ML estimates for real and hypothetical materials (not calculations):

Within ML-HSE06 + SOC, the Si1−xGex (x = 0.75)/Si1−xGex (x = 0.46875) heterojunction on Si0.78125Ge0.21875(001) (remark: this method failed a lab check) is found to have a hole barrier from the first layer into the second of 0.3 eV. The (205) surface of La8CoPt2 (C2/m) was studied in ML-r2SCAN, where its surface energy equals 0.7 J/m². Sr2CuGe2O7 (P-421m) was studied in ML-HSE06, where its electronic permittivity equals 3.0. Within ML-r2SCAN+rVV10, amorphous P25Y22Te53 (remark: a learned potential made the glass) is found to have a formation energy of -0.5 eV/atom. The (10-11) facet of trigonal Sn2Ti6C (P-3m1, no. 164) was studied in ML-RPBE, where its adsorption energy of C by RPBE equals 0.6 eV. Hf3Mo deposited on Al2O3, with 4.5 interfacial O atoms per nm² was studied in ML-r2SCAN (remark: a learned potential made the glass), where its unrelaxed work of separation equals 3.0 J/m². Mg4SbS5 glass was studied in ML-r2SCAN+D3 (remark: a learned potential made the glass), where its formation energy equals -1.2 eV/atom. Within ML-r2SCAN, hexagonal CuCa4P3 (P6_3/mmc, no. 194) is found to have an electronic permittivity by r2SCAN of 8. Within ML-r2SCAN+rVV10, Zr18.3La15.1Te2.5O64.2 glass (remark: a learned potential made the glass) is found to have a formation energy of -3.5 eV/atom. triclinic C23H34O3 (P1, no. 1) was studied in ML-r2SCAN (remark: without LO-TO splitting), where its top optical phonon equals 3146 cm⁻¹. Tc in Co at 450 K was studied in ML-r2SCAN, where its free energy of segregation to grain boundaries equals -0.2 eV. Interstitial Al (Al_i) in hexagonal AlCa3P3 (P6_3/m, no. 176) was studied in ML-HSE06 (remark: further charges may be stable), where its transition level above valence band (0/-1) equals 1.8 eV. Within ML-r2SCAN, rhombohedral lithium metaborate (R-3c, no. 167) (remark: without LO-TO splitting) is found to have a top optical phonon of 1498 cm⁻¹. triclinic Mo2SnGa3LaO12 (P-1, no. 2) was studied in ML-r2SCAN, where its electronic permittivity equals 5.2. SbTeSe glass (atomic ratio Sb:Te:Se = 30:12:58) was studied in an ML model of a learned potential, where its density equals 5.3 g/cm³. Within ML-r2SCAN+rVV10 with HSE06 band edges, a NbP(001)/NiFe2O4(100) [spinel (110)] Schottky contact (remark: this method failed a lab check) is found to have an electron barrier of 1.1 eV. Within ML-r2SCAN, Ta21.1Ti5.4Si2.1La1.5O69.9 glass (remark: a learned potential made the glass) is found to have a formation energy of -2.9 eV/atom. Within ML-HSE06, monoclinic Co2Sc9Zr6S27 (C2, no. 5) is found to have an estimated band gap of 1.0 eV. The (0 0 1) facet of tetragonal Sn5InPb4 (I4/mmm, no. 139) was studied in ML-BEEF-vdW, on RPBE's structures, where its adsorption energy of H by BEEF-vdW equals 0.5 eV. Within ML-r2SCAN+rVV10, trigonal GaSeCl (P3m1, no. 156) is found to have a hole mass of 1.1 m_e. orthorhombic Be8BCl3F16 (Pmm2, no. 25) was studied in ML-r2SCAN, where its energy of formation equals -3.1 eV per atom. AgBi2AlSe4 (I-42m) was studied in ML-r2SCAN, where its electronic permittivity by r2SCAN equals 11. Within ML-HSE06, trigonal Y3NaK2Cs6Sb6 (P3m1, no. 156) is found to have an estimated band gap of 1.3 eV. InP(001) contacted by ZrIr2 was studied in ML-r2SCAN with HSE06 band edges (remark: this method failed a lab check), where its electron barrier equals 0.3 eV.